compound & symmetry & theory & mean electron mass [electron masses] \\
\hline
trigonal Ag2BaSb2Sr & P-3m1 & ML-r2SCAN+rVV10 & 0.43 \\
tetragonal GaO4Ta & I4_1md & ML-DFT-r2SCAN & 1.02 \\
orthorhombic Ca2O4SrZn & Cmcm & ML-DFT-r2SCAN & 0.45 \\
monoclinic CoF4N2 & P2/m & ML-r2SCAN+U+rVV10 & 47 \\
Tl2ScPuSe4 & Cm & ML-r2SCAN+rVV10 & 8.6 \\
Sr6ZnP2WO7 & P-1 & ML-DFT-r2SCAN & 1.41 \\
Cs2MgSiSe4 & I-4m2 & ML-r2SCAN+rVV10 & 0.51 \\
monoclinic La5S8Tl & C2/m & ML-DFT-r2SCAN & 1.11 \\
CsNaSF6 & P312 & ML-DFT-r2SCAN & 2.8 \\
BaZn2(SeO3)2N2 & R-3m & ML-DFT-r2SCAN & 0.93 \\
triclinic CaS2O3·6H2O & P-1 & ML-r2SCAN+rVV10 & 1.18 \\
monoclinic F7GdZr & P2_1 & ML-DFT-r2SCAN & 15.7 \\
triclinic BeBr4NaRb & P-1 & ML-r2SCAN+rVV10 & 0.36 \\
triclinic Ac9BaO15Rb & P-1 & ML-DFT-r2SCAN & 0.49 \\
SrMoSiO5 & C2/c & ML-r2SCAN+U & 1.44 \\
triclinic Zn3(HPO4)(TiO3)2·H2O & P-1 & ML-DFT-r2SCAN & 12.0 \\
triclinic NaSScSe & P-1 & ML-r2SCAN+rVV10 & 0.80 \\
orthorhombic CdGaSbSe & Pca2_1 & ML-r2SCAN+rVV10 & 0.071 \\
Li2In3Ga3Sn4Br12 & P2/m & ML-r2SCAN+rVV10 & 0.36 \\
orthorhombic Cd7Ge3Mg2O21Ti3 & Pmm2 & ML-DFT-r2SCAN & 0.38 \\
monoclinic BrCl3Pt & Cc & ML-r2SCAN+rVV10 & 2.40 \\
orthorhombic O4PoSe & Ima2 & ML-DFT-r2SCAN & 0.85 \\
triclinic CrMg2O8Ta2 & P-1 & ML-r2SCAN+U & 6.2 \\
MnRuF6 & P-6 & ML-r2SCAN+U & 19.3 \\
trigonal Bi2La18S45Ti9 & P3 & ML-DFT-r2SCAN & 7.0 \\
Sr3La2O6 & I4/mmm & ML-DFT-r2SCAN & 0.72 \\
monoclinic Ag2GeNa2S4Te & Pc & ML-DFT-r2SCAN & 0.54 \\
monoclinic Br2I4PuTl2 & C2/m & ML-r2SCAN+rVV10 & 9.9 \\
triclinic F7Sr2Y & P-1 & ML-DFT-r2SCAN & 0.63 \\
triclinic CaO10P2Te2 & P1 & ML-r2SCAN+U & 1.63 \\
tetragonal Cd4HgTe5 & I-4m2 & ML-r2SCAN+rVV10 & 0.072 \\
orthorhombic Ge2Na12S12Si & C222 & ML-r2SCAN+rVV10 & 0.56 \\